Estimates, from a fitted model

Columns: ML-estimated Young modulus [GPa]; ML-estimated thermal conductivity [W/(cm K)]; ML-estimated formation enthalpy [eV/atom]
Sc₁.₄₂Yb₀.₅₈Si₂O₇: 205 0.051 -3.52
Ti₂N₂O: 241 0.077 -2.05
Zr6V4C7N3: 394 0.152 -1.08
SbBN₆H₃ [P1̄]: 30.6 0.0260 0.03
Ru₂AlB₂: 311 0.302 -0.48
CsNdV₄O₁₂ [P2₁]: 61 0.0177 -2.66
Ti₁.₇₅Ni₂Sn₁.₂₅: 162 0.0498 -0.50
Ni₄Sb₇.₉₃Sn₄.₀₇ [Im3̄]: 104 0.226 -0.24
Ni₃N₂ [Pnma]: 205 0.228 0.05
CuI₂: 22.9 0.0148 -0.23
SrZn₅Sb₄: 42.8 0.0158 -0.34
TiTa₄CN₄: 464 0.232 -1.23
Ti₀.₈W₀.₂C: 502 0.289 -0.84
Sc₁₂Al₂Co₃Si₃C₉: 242 0.122 -0.77
Yb2NbBiO7: 169 0.0186 -3.00
Bi₆S: 36.3 0.0439 -0.08
SAlSe₂: 31.6 0.0203 -0.74
LiCuPO4: 115 0.0380 -2.15
TiCdSb₂Pt₂: 114 0.0281 -0.66
MgSn₂O₅: 200 0.097 -2.22
Au₅Ge: 57 0.306 0.03
Ce2Ti2O7: 194 0.0195 -3.64
HfZrTaVC4: 447 0.150 -0.85
LiPCoS4: 42.7 0.0215 -0.71
W₂Au₃: 204 0.279 0.20
Pd0.75Pt0.25: 156 0.66 -0.03
TbCo9Bi4: 112 0.058 -0.01
NbNi2: 216 0.495 -0.23
Dy₂Er₂In₂Si₆O₂₁: 171 0.0347 -3.23
Mn₄Si₄S₃: 180 0.052 -0.52
Zr₀.₉₈Si₀.₀₂O₀.₉₃₅ [Fm3̄m]: 246 0.140 -2.92
Cs2SeS4: 16.8 0.0058 -0.76